Estimated by a model fitted to DFT

Task: estimate the estimated r2SCAN+rVV10 result for the VNi$_{3}$(112) (I4/mmm)/Ta$_{3}$B$_{2}$(110) (P4/mbm) interface.
Answer: work of separation 5.2 J m-2

Q: What does estimated r2SCAN+rVV10 give for Fm-3m MgS(100) on P4/mmm Ca3BN3(110)?
A: The work of separation is 0.8 J m-2.

Task: estimate the estimated r2SCAN+rVV10 result for the ZnTiO$_{3}$(10$\bar{1}$4) (R$\bar{3}$)/SiO$_{2}$(001) (I$\bar{4}$2d) interface.
Answer: work of separation 2.3 J m-2

Q: What does estimated r2SCAN+rVV10 give for the NiSi$_{2}$(111) (Fm$\bar{3}$m)/YGe(010) (Cmcm) interface?
A: The work of separation is 2.1 J m-2.

Q: What does estimated r2SCAN+rVV10 give for a CuPd(110)/Pd$_{2}$Si(10$\bar{1}$1) stack (remark: this method has passed no lab check, and failed one on pairs that react)?
A: The work of separation is 3.1 J m-2.

Task: estimate the estimated r2SCAN+rVV10 result for P-62m Pd2Ge(11-21) on I4/mcm Mo2B(101).
Answer: work of separation 3.5 J m-2

Task: estimate the estimated r2SCAN+rVV10 result for Ce(111) on OsO2(110) (rutile structure) (remark: this method has passed no lab check, and failed one on pairs that react).
Answer: work of separation 4.9 J m-2

Task: estimate the estimated r2SCAN+rVV10 result for the Ti(10$\bar{1}$1) (P6$_{3}$/mmc)/TiSi$_{2}$(021) (Cmcm) interface.
Answer: work of separation 4.1 J m-2

Task: estimate the estimated r2SCAN+rVV10 result for the Mg$_{2}$Ge(111) (Fm$\bar{3}$m)/KBrO$_{3}$(11$\bar{2}$0) (R3m) interface.
Answer: work of separation 0.9 J m-2

Task: estimate the estimated r2SCAN+rVV10 result for the Zr$_{5}$Al$_{3}$C(0001) (P6$_{3}$/mcm)/PbI$_{2}$(0001) (P6$_{3}$mc) interface (remark: this method failed a lab check: work of separation).
Answer: work of separation 1.4 J m-2

Task: estimate the estimated r2SCAN+rVV10 result for the CsN$_{3}$(101) (I4/mcm)/Li$_{2}$AgSb(100) (F$\bar{4}$3m) interface.
Answer: work of separation 0.6 J m-2

Task: estimate the estimated r2SCAN+rVV10 result for the Nb$_{5}$B$_{6}$(010) (Cmmm)/Fe$_{2}$B(001) (I4/mcm) interface.
Answer: work of separation 4.6 J m-2

Q: What does estimated r2SCAN+rVV10 give for the NaN$_{3}$(11$\bar{2}$0) (R$\bar{3}$m)/CaSe(100) (Fm$\bar{3}$m) interface?
A: The work of separation is 0.4 J m-2.

Task: estimate the estimated r2SCAN+rVV10 result for the Ir$_{2}$P(100) (Fm$\bar{3}$m)/ZnGeAs$_{2}$(100) (I$\bar{4}$2d) interface (remark: this method failed a lab check: work of separation).
Answer: work of separation 3.4 J m-2

Q: What does estimated r2SCAN+rVV10 give for the Rh(111) (Fm$\bar{3}$m)/RbTbSe$_{2}$(10$\bar{1}$4) (R$\bar{3}$m) interface (remark: this method failed a lab check: work of separation)?
A: The work of separation is 1.5 J m-2.

Q: What does estimated r2SCAN+rVV10 give for the Hf$_{3}$Si$_{2}$(111) (P4/mbm)/Ag$_{3}$Sn(100) (Pmmn) interface?
A: The work of separation is 2.8 J m-2.

Q: What does estimated r2SCAN+rVV10 give for the AlSb(100) (F$\bar{4}$3m)/BaZrO$_{3}$(100) (Pm$\bar{3}$m) interface?
A: The work of separation is 1.6 J m-2.

Q: What does estimated r2SCAN+rVV10 give for Pbcn FeAl3Si2(001) on Fd-3m Si(100) (remark: this method failed a lab check: work of separation)?
A: The work of separation is 2.3 J m-2.

Task: estimate the estimated r2SCAN+rVV10 result for the WC(11$\bar{2}$0) (P$\bar{6}$m2)/V$_{2}$C(110) (Pbcn) interface.
Answer: work of separation 5.8 J m-2

Task: estimate the estimated r2SCAN+rVV10 result for a La(001)/ZrC(001) stack (remark: this method has passed no lab check, and failed one on pairs that react).
Answer: work of separation 2 J m-2

Q: What does estimated r2SCAN+rVV10 give for a Pd(001)/Mo-terminated Mo$_{3}$Si(001) stack (remark: this method has passed no lab check, and failed one on pairs that react)?
A: The work of separation is 4.4 J m-2.

Q: What does estimated r2SCAN+rVV10 give for the Ca(111) (Fm$\bar{3}$m)/NiSi(001) (Pnma) interface?
A: The work of separation is 2.4 J m-2.

Task: estimate the estimated r2SCAN+rVV10 result for the Ac$_{2}$O$_{3}$(0001) (P$\bar{3}$m1)/La$_{2}$O$_{3}$(0001) (P$\bar{3}$m1) interface.
Answer: work of separation 1.9 J m-2

Task: estimate the estimated r2SCAN+rVV10 result for Ta(110) on RuO2(101) (rutile structure) (remark: this method has passed no lab check, and failed one on pairs that react).
Answer: work of separation 5.2 J m-2

Task: estimate the estimated r2SCAN+rVV10 result for the Ti$_{3}$SiC$_{2}$(0001) (P6$_{3}$/mmc)/KHoS$_{2}$(0001) (R$\bar{3}$m) interface (remark: this method failed a lab check: work of separation).
Answer: work of separation 0.4 J m-2

Q: What does estimated r2SCAN+rVV10 give for the LaBO$_{3}$(101) (Pnma)/Sr$_{3}$BiN(100) (Pm$\bar{3}$m) interface?
A: The work of separation is 1.2 J m-2.

Task: estimate the estimated r2SCAN+rVV10 result for the ScPd$_{3}$(100) (Pm$\bar{3}$m)/BiTi$_{8}$O$_{7}$(010) (Cmmm) interface.
Answer: work of separation 2.6 J m-2

Q: What does estimated r2SCAN+rVV10 give for the LaVO$_{4}$(001) (P2$_{1}$/c)/SrZrN$_{2}$(10$\bar{1}$4) (R$\bar{3}$m) interface?
A: The work of separation is 1.1 J m-2.

Task: estimate the estimated r2SCAN+rVV10 result for the TiO(20$\bar{1}$) (C2/m)/FeAl$_{3}$Si$_{2}$(001) (Pbcn) interface.
Answer: work of separation 2.2 J m-2

Q: What does estimated r2SCAN+rVV10 give for the TiAl$_{3}$(001) (I4/mmm)/LaCu$_{2}$(10$\bar{1}$1) (P6/mmm) interface?
A: The work of separation is 2.7 J m-2.

Task: estimate the estimated r2SCAN+rVV10 result for the SrNbO$_{3}$(010) (Pnma)/K$_{2}$MgH$_{4}$(001) (I4/mmm) interface (remark: this method failed a lab check: work of separation).
Answer: work of separation 1.8 J m-2

Q: What does estimated r2SCAN+rVV10 give for the Cu$_{2}$CdGeS$_{4}$(010) (Pmn2$_{1}$)/BiVO$_{4}$(11$\bar{1}$) (C2/c) interface?
A: The work of separation is 0.4 J m-2.